{"compound": "β-AlInxGa1−xO3 (x = 0.25)/β-Ga2O3 heterostructure on a (010) β-Al1.5In0.5O3 substrate", "method": "an ML model of a dielectric-dependent hybrid+SOC", "remark": "this method failed a lab check", "barrier height for electrons going from the first layer to the second layer [eV]": -0.62}
{"compound": "Y0.5Bi0.5Sc0.75Lu0.25O3/LaScO3 on LaAl0.5Y0.5O3(001)", "method": "an ML model of a dielectric-dependent hybrid+SOC", "remark": "this method failed a lab check", "barrier height for electrons going from the first layer to the second layer [eV]": 1.17}